Approximate values: calculated results with some random noise added.

At the approximate HSE06 with spin–orbit coupling level, the valence band step from In0.5Ga0.5As0.75P0.25 to GaAs for GaAs/In0.5Ga0.5As0.75P0.25 on GaAs(001) is -0.1 eV.
Based on approximate HSE06 with spin–orbit coupling, the valence band step from AlAs0.25P0.75 to Al0.625Ga0.375As for the interface of AlGaAs (Al content 62.5%) with AlAsP (P content 75%), coherently strained to (001)-oriented GaAs is estimated at about 0.3 eV.
Method: approximate HSE06 with spin–orbit coupling; property: valence band step from Al0.6875Ga0.3125As0.8125Sb0.1875 to In0.75Al0.25As; structure: the interface of InAlAs (In content 75%) with Al0.6875Ga0.3125As0.8125Sb0.1875, coherently strained to (110)-oriented InP; value: 0.2 eV.
With the approximate HSE06 with spin–orbit coupling functional, the valence band step from Si0.84375Ge0.15625 to Si0.90625Sn0.09375 for the interface of SiSn (Sn content 9.375%) with SiGe (Ge content 15.625%), coherently strained to (001)-oriented Si0.84375Ge0.15625 works out to about 0.45 eV.
Method: approximate HSE06 with spin–orbit coupling; property: valence band step from GaAs0.125P0.875 to Al0.3125Ga0.6875As0.125P0.875; structure: the interface of Al0.3125Ga0.6875As0.125P0.875 with GaAsP (P content 87.5%), coherently strained to (001)-oriented GaP; value: -0.12 eV.
Approximate HSE06 with spin–orbit coupling valence band step from AlAs0.3125Sb0.6875 to Al0.0625Ga0.9375As0.125Sb0.875 for the interface of Al0.0625Ga0.9375As0.125Sb0.875 with AlAsSb (Sb content 68.75%), coherently strained to (110)-oriented InP: 0.6 eV.
For the valence band step from CdTe to Hg0.3125Cd0.6875Te for Hg0.3125Cd0.6875Te/CdTe on CdTe(001), the approximate HSE06 with spin–orbit coupling value is about 0.1 eV.
